At the ML-r2SCAN level, TeO (space group Pbca) shows a r2SCAN band gap without spin-orbit coupling of 1.29 eV.